Within ML-r²SCAN+rVV10, Ca2RuIn (P3m1, #156) is found to have a transverse elastic wave velocity vt of 1.8 km/s.